Approximate values from a learned model for possibly hypothetical materials

With ML-r²SCAN+rVV10 with HSE06 band edges, we obtain for silica (100) (I-42d) contacted by dimolybdenum nitride (101) (remark: this method failed a lab check) a barrier height ΦBn of 3.04 eV.
Calculations on Ca2PbS3 [#63] with ML-HSE06+D3 yield an estimated Eg of 1.82 eV.